alpha-NaFeO2-type potassium bismuth disulfide | ML-DFT (r2SCAN) | hole mass 1.58 m_e
Tl2InF6 (space group P42/mnm) | ML-hybrid DFT (HSE06) | predicted band gap 0.00 eV
gallium arsenide–InAs0.9375Sb0.0625 heterointerface, (001) orientation, at the in-plane lattice constant of GaP | ML-HSE06 + SOC (remark: this method failed a lab check) | electron barrier from the first layer into the second -0.88 eV
Pt7GaMg2Li14F49 (space group P-1, No. 2) | ML-hybrid DFT (HSE06) | electronic permittivity 2.34